Estimated by a model fitted to DFT

| formula | symmetry | system | method | remark | result |
|---|---|---|---|---|---|
| monoclinic HfO2 | P21/c | Se occupying one O site and substitutional Mo on the Hf site on neighbouring sites | surrogate HSE06 | shallow levels aren't counted | -1/-3 thermodynamic level (from VBM) 5.37 eV |
| 3C-SiC | - | nearest-neighbor pair of oxygen replacing a carbon atom and iodine replacing a carbon atom | surrogate HSE06 | shallow levels aren't counted | +2/+1 thermodynamic level (from VBM) 1.68 eV |
| α-Al2O3 | - | P on Al's site next to interstitial Cl | ML-HSE06 | shallow levels aren't counted | energy of the +1/-1 transition above the valence band top 5.09 eV |
| bulk 2H-WSe2 | - | first-neighbour pair formed by N at a site normally held by Se and the Si-on-Se substitution | ML-HSE06 | - | E_B (neutral) 0.59 eV |
| m-ZrO2 | - | P on the O sublattice next to Ge substituting for Zr | ML-estimated HSE06 | - | binding energy (positive if they attract) (between neutral defects) 1.61 eV |
| rutile GeO2 | - | I_O substitutional defect next to one Al atom in place of a host Ge atom | surrogate HSE06 | shallow levels aren't counted | ε(+4/+3) referenced to the valence band edge 0.04 eV |
| α-quartz SiO2 | - | N_i interstitial beside a P atom occupying an O site | ML-HSE06 | shallow levels aren't counted | 0/-1 thermodynamic level below the CBM 1.98 eV |
| germanium | - | Sn on the Ge sublattice with the Mn interstitial as its nearest neighbour | surrogate HSE06 | shallow levels aren't counted | +2/+1 level relative to the VBM 0.22 eV |
| wurtzite ZnO | - | P_O-F_i complex | estimated HSE06 | - | binding energy (positive if they attract) (P_O(+1) + F_i(+1) → P_O–F_i(+2)) 2.98 eV |
| zinc-blende BAs | - | Cu_B-Sr_B pair | ML-predicted HSE06 | shallow levels aren't counted | thermodynamic charge transition level (0/-1) from the valence band 0.69 eV |
| TiO2 | - | Zn_i in charge state 0, rutile | ML-r2SCAN | - | long-range migration barrier 0.68 eV |
| In0.5Ga0.5As, with In and Ga in alternate (001) planes (the real alloy is mostly random) | - | +1 state of F in interstitial configuration | ML-predicted HSE06 | - | activation energy for migration 1.36 eV |
| bixbyite In2O3 | - | Sb_In-Sn_In pair | estimated HSE06 | - | binding energy (positive if they attract) (between neutral defects) -0.7 eV |
| zinc-blende SiGe | - | 1NN complex of C at an interstitial site with Be occupying one Ge site, an ordered alloy | ML-HSE06 | shallow levels aren't counted | transition level for -1/-2 relative to the VBM 0.96 eV |
| silicon | - | interstitial Cr next to interstitial O | ML-HSE06 | shallow levels aren't counted | energy of the +1/0 transition above the valence band top 1.13 eV |
| zinc-blende GaAs | F-43m | I on As's site next to interstitial C | surrogate HSE06 | shallow levels aren't counted | transition level above valence band (+1/0) 1.04 eV |